crystal & functional & Schottky barrier to the conduction band [eV] \\
\hline
Al (111)/rock salt-type KBr (110) stack & ML-r2SCAN+rVV10 with HSE06 band edges & 2.2 \\
Sb (0001)/fluorite-type CaF$_{2}$ (110) stack & ML-r2SCAN+rVV10 with HSE06 band edges & 5.3 \\
Ag (001)/scheelite-type BaWO$_{4}$ (001) stack & ML-r2SCAN+rVV10 with HSE06 band edges & 1.9 \\
Sn(100) on LaOCl(001) (matlockite structure) & ML-r2SCAN+rVV10 with HSE06 band edges & 1.7 \\
Os (0001)/matlockite-type LaOCl (001) stack & ML-r2SCAN+rVV10 with HSE06 band edges & 2.0 \\
Ta (110)/rhombohedral perovskite-type LaAlO$_{3}$ (10$\bar{1}$4) stack & ML-r2SCAN+rVV10 with HSE06 band edges & 1.1 \\
Pd(001) on SiC(110) (zinc blende structure) & ML-r2SCAN+rVV10 with HSE06 band edges & 0.9 \\
Fe (110)/rutile-type SnO$_{2}$ (101) stack & ML-r2SCAN+rVV10 with HSE06 band edges & -0.2 \\
CuAu (101)/Si-terminated X1 oxyorthosilicate-type La$_{2}$SiO$_{5}$ (010) stack & ML-r2SCAN+rVV10 with HSE06 band edges & 2.7 \\
Rh (111)/BaO-terminated cubic perovskite-type BaSnO$_{3}$ (001) stack & ML-r2SCAN+rVV10 with HSE06 band edges & 0.1 \\
Pd (111)/K-terminated cubic perovskite-type KMgF$_{3}$ (001) stack & ML-r2SCAN+rVV10 with HSE06 band edges & 5.9 \\
Co (0001)/calcite-type CaCO$_{3}$ (10$\bar{1}$4) stack & ML-r2SCAN+rVV10 with HSE06 band edges & 3.6 \\
Fe (110)/rock salt-type CaO (110) stack & ML-r2SCAN+rVV10 with HSE06 band edges & 1.8 \\
Ga (010)/scheelite-type LiYF$_{4}$ (112) stack & ML-r2SCAN+rVV10 with HSE06 band edges & 4.1 \\
Ga(010) on ZnO(10−10) (wurtzite structure) & ML-r2SCAN+rVV10 with HSE06 band edges & -0.1 \\
Pt3Sn(111) on Ga2O3(0001) (corundum structure) & ML-r2SCAN+rVV10 with HSE06 band edges & 2.1 \\